| formula | space group | case | functional | remark | result |
|---|---|---|---|---|---|
| Ca7NbSi2C2IO17 | P-421m | V_O defect | ML-r2SCAN with HSE06 band edges | further charges may be stable | (0/+1) donor level above the valence band 2.95 eV |
| HfTi2S3 | P-62m | - | ML-DFT-r2SCAN | - | G 104 GPa |
| CaGeN2 | Pna21 | Al on Ge's site | ML-r2SCAN with HSE06 band edges | further charges may be stable | (-1/0) acceptor level above the valence band 0.71 eV |
| Li2PtPb8 | P4/mmm | (001)-oriented surface | ML-DFT-r2SCAN | - | vacuum work function 3.71 eV |
| K2ZnH4 | Pnma | Zn_i defect | ML-r2SCAN with HSE06 band edges | further charges may be stable | (-1/0) acceptor level above the valence band 4.28 eV |
| amorphous Ga0.8Sc0.2O1.29N0.14 on SiGe3 | - | - | ML-r2SCAN with hybrid band edges | a learned potential made the glass; this method failed a lab check | ΔEc (insulator minus the semiconductor) 0.51 eV |
| AlW on amorphous HfSiO4 with 2 O/nm² between them | - | - | ML-DFT-r2SCAN | a learned potential made the glass | unrelaxed interfacial separation energy per unit area 1.50 J/m^2 |
| K3NbSe4 | Pnma | W_Nb defect | ML-DFT-HSE06 | further charges may be stable | (-1/0) acceptor level above the valence band 2.47 eV |
| Ta-terminated Ta2AlC(0001)/Ta(110) interface | - | - | ML-r2SCAN+rVV10 | this method failed a lab check | reversible work per unit area to separate the interface into two free surfaces 5.50 J/m^2 |
| amorphous silicon strontium magnesium oxide (Sr/(Si+Sr+Mg) = 0.22, Mg/(Si+Sr+Mg) = 0.05) | - | - | an ML model of a learned potential | - | mass density 2.80 g/cm3 |
| TaIr3(111)/Zn2PN3(100) | - | - | ML-r2SCAN+rVV10 with HSE06 band edges | this method failed a lab check | electron injection barrier 2.14 eV |
| NaHg2(SO3)Cl3 | Cmc21 | - | ML-r2SCAN+rVV10 | without LO-TO splitting | top zone-centre optical mode 1220 1/cm |